Q: What does ML-HSE06 hybrid DFT give for rhombohedral K6Na2Ta2Pb2O11 (space group R-3)?
A: The electronic permittivity is 3.26.

Q: What does ML-r2SCAN meta-GGA give for tetragonal HgTlGaSnP4 (space group I-4)?
A: The electronic permittivity by r2SCAN is 14.1.

Task: estimate the ML-HSE06, on the structure from r2SCAN+U result for orthorhombic YCuO3 (space group Pnma).
Answer: electronic permittivity 6.72

Task: estimate the ML-r2SCAN meta-GGA result for monoclinic AcSnSe3 (space group P2_1/c).
Answer: electronic permittivity by r2SCAN 7.52

Task: estimate the ML-HSE06 hybrid DFT result for monoclinic Ag2Mg29GeO32 (space group P2_1).
Answer: electronic permittivity 3.09

Q: What does ML-PBEsol+U give for triclinic Sr3Cr3O8 (space group P1)?
A: The electronic permittivity is 6.37.

Task: estimate the ML-r2SCAN meta-GGA result for orthorhombic Hg2SI2 (space group Ibam).
Answer: electronic permittivity by r2SCAN 5.88

Task: estimate the ML-r2SCAN meta-GGA result for trigonal Mn3Se2S (space group P-3m1).
Answer: electronic permittivity 8.5

Q: What does ML-r2SCAN meta-GGA give for monoclinic Ba3Ge4P6 (space group P2_1/m)?
A: The electronic permittivity by r2SCAN is 9.4.

Task: estimate the ML-r2SCAN meta-GGA result for Al2TeSCl2 (space group Cm).
Answer: electronic permittivity by r2SCAN 3.75

Task: estimate the ML-HSEsol result for cubic ordered AlSb0.25As0.75 (space group P-43m).
Answer: electronic permittivity 8.7

Task: estimate the ML-HSE06 hybrid DFT result for monoclinic Sc2InBO6 (space group C2/c).
Answer: electronic permittivity 3.80

Task: estimate the ML-r2SCAN meta-GGA result for triclinic SrCa3Sc2Sb2O12 (space group P1).
Answer: electronic permittivity by r2SCAN 3.89

Task: estimate the ML-HSE06 hybrid DFT result for NaPO3-I.
Answer: electronic permittivity 2.22

Q: What does ML-r2SCANh give for monoclinic Na2Al2SeS3 (space group C2)?
A: The electronic permittivity is 3.72.

Q: What does ML-r2SCAN meta-GGA give for orthorhombic Ti4Sn11TeO32 (space group Fmmm)?
A: The electronic permittivity by r2SCAN is 4.97.